Values estimated by a neural network for materials that may not exist

We ran ML-r2SCAN meta-GGA on Hf2Sb2S3O4 (P1, no. 1) (calculated at 300 K) and found that its lattice contribution to thermal conductivity in the isotopically pure limit is 4 W m⁻¹ K⁻¹.
We ran ML-r2SCAN with HSE06 band edges on the point defect F_O in mullite-type Bi2Al4O9 (remark: further charges may be stable) and found that its (+1/0) CTL above the VBM is 3.6 eV.